Values estimated by a neural network for possibly hypothetical materials (not calculations):

With ML-DFT-r2SCAN, we obtain for Zr7Al8Cu4Ag2 (space group No. 12) a density of states at the Fermi energy including spin-orbit interaction of 0.457 per eV per atom. Calculations on Ir3Si(001) (I4/mcm) grown on Ti2AlN(0001) (P63/mmc) with ML-r2SCAN+rVV10 yield a work function difference (Ir3Si minus Ti2AlN) of 0.43 eV. With ML-DFT-r2SCAN, we obtain for La2Zn5Si3 (space group P4mm) a luminous transmittance of a 10 nm thick film of 18.6 %. With ML-DFT-r2SCAN, we obtain for ScFeSiAu8 (space group No. 12) an ε2 at 1.5 eV excluding the intraband (Drude) term of 32.6.